Machine-learning estimates, not calculations

Formula	Symmetry	Case	Method	Remark	Result
InGaZnO4	P2/m	Fe on In's site next to Lu on Zn's site, an ordered alloy	ML-estimated HSE06 hybrid DFT	shallow levels aren't counted	transition level above valence band (+2/+1) 0.08 eV
dicopper oxide	Pn-3m	diffusion of interstitial platinum, cuprite, 1+ charge state	surrogate HSE06 hybrid DFT	-	migration barrier 0.79 eV
boron nitride	P6_3/mmc	diffusion of interstitial rhenium, hexagonal, 3+ charge state	ML-predicted r2SCAN meta-GGA	-	migration barrier 0.86 eV
hafnium dioxide	Pca2_1	(C_O–Li_Hf) defect complex	ML-estimated HSE06 hybrid DFT	-	binding energy (positive if they attract) (C_O(+6) + Li_Hf(-3) → C_O–Li_Hf(+3)) 4.96 eV